# Properties predicted by machine learning for real and hypothetical materials (not simulated directly)

ZnCu2AsS4 [I-42m, no. 121] by ML-DFT (PBEsol) -> electron-phonon resistivity at 300 K 91 μΩ-cm
Sc6MnNi [Pmc21] by ML-r2SCAN meta-GGA -> electron-phonon resistivity at 300 K 195 μΩ-cm
Cu10Ni2AgGe3Pt5 [P4/mmm, no. 123] by ML-PBEsol with spin–orbit coupling -> electron-phonon resistivity at 300 K 10.0 μΩ-cm
BeIn3Sc5 [P63/mcm, no. 193] by ML-r2SCAN meta-GGA -> electron-phonon resistivity at 300 K 88 μΩ-cm
Ti4ScN5 [I4/m, no. 87] by ML-DFT (PBEsol) -> electron-phonon resistivity at 300 K 16.1 μΩ-cm
Al2GaIr [P4/mmm, no. 123] by ML-DFT (PBEsol) -> electron-phonon resistivity at 300 K 16.7 μΩ-cm
Ag3Ni3Ga8PF [Pmm2, no. 25] by ML-r2SCAN meta-GGA -> electron-phonon resistivity at 300 K 22.9 μΩ-cm
Hf10Al2GeN10O5 [P-4] by ML-r2SCAN meta-GGA -> electron-phonon resistivity at 300 K 33.9 μΩ-cm
BiIn2Cd3Mn7O19 [P-4m2, no. 115] by ML-DFT (PBEsol) -> electron-phonon resistivity at 300 K 61 μΩ-cm
AlAs3Rh5Au2 [P2, no. 3] by ML-r2SCAN meta-GGA -> electron-phonon resistivity at 300 K 44.3 μΩ-cm
Sn3AgGa3ZnCa4 [P6/mmm, no. 191] by ML-r2SCAN meta-GGA -> electron-phonon resistivity at 300 K 50 μΩ-cm
Ag5Zn3Lu2 [Cmc21, no. 36] by ML-r2SCAN meta-GGA -> electron-phonon resistivity at 300 K 32.5 μΩ-cm
Ga3Au6Ca [P1, no. 1] by ML-r2SCAN meta-GGA -> electron-phonon resistivity at 300 K 40.0 μΩ-cm
Pt3Te8 [R-3, no. 148] by ML-PBEsol with spin–orbit coupling -> electron-phonon resistivity at 300 K 40.3 μΩ-cm
Sc4Sb3O [Cmmm, no. 65] by ML-r2SCAN meta-GGA -> electron-phonon resistivity at 300 K 38.6 μΩ-cm
Co3Nd2Ge5 [Ibam, no. 72] by ML-r2SCAN meta-GGA -> electron-phonon resistivity at 300 K 62 μΩ-cm
TiAg3 [P-6m2, no. 187] by ML-r2SCAN meta-GGA -> electron-phonon resistivity at 300 K 15.6 μΩ-cm
CuCsSe2 [Pmmm, no. 47] by ML-r2SCAN meta-GGA -> electron-phonon resistivity at 300 K 54 μΩ-cm
YbCa2Si3H9 [P1, no. 1] by ML-PBEsol with spin–orbit coupling -> electron-phonon resistivity at 300 K 52 μΩ-cm
MgPt2B6 [R-3m] by ML-r2SCAN meta-GGA -> electron-phonon resistivity at 300 K 29.7 μΩ-cm
Al2ZnHf [P4/mmm, no. 123] by ML-r2SCAN meta-GGA -> electron-phonon resistivity at 300 K 7.2 μΩ-cm
YAu2In [Fm-3m] by ML-r2SCAN meta-GGA -> electron-phonon resistivity at 300 K 23.3 μΩ-cm
CuOs2O6 [P21/c] by ML-DFT (PBEsol) -> electron-phonon resistivity at 300 K 58 μΩ-cm
CuNi3TbGe [P6/mmm, no. 191] by ML-r2SCAN meta-GGA -> electron-phonon resistivity at 300 K 16.6 μΩ-cm
IrGa3 [Pmm2, no. 25] by ML-DFT (PBEsol) -> electron-phonon resistivity at 300 K 34.6 μΩ-cm
GeSn2 [Cmmm] by ML-r2SCAN meta-GGA -> electron-phonon resistivity at 300 K 18.3 μΩ-cm
Pt2MnLi [P4/mmm, no. 123] by ML-r2SCAN meta-GGA -> electron-phonon resistivity at 300 K 10.1 μΩ-cm
NiSr2Ba2Cl4 [P6/mmm, no. 191] by ML-r2SCAN meta-GGA -> electron-phonon resistivity at 300 K 104 μΩ-cm
Ho2Pd2Ge [P4/mbm] by ML-r2SCAN meta-GGA -> electron-phonon resistivity at 300 K 34.9 μΩ-cm
InZrAu2 [Fm-3m, no. 225] by ML-r2SCAN meta-GGA -> electron-phonon resistivity at 300 K 22.3 μΩ-cm
TiHf3N4 [Pm-3m, no. 221] by ML-DFT (PBEsol) -> electron-phonon resistivity at 300 K 16.1 μΩ-cm
Au4LiNi3 [Fd-3m, no. 227] by ML-r2SCAN meta-GGA -> electron-phonon resistivity at 300 K 11.8 μΩ-cm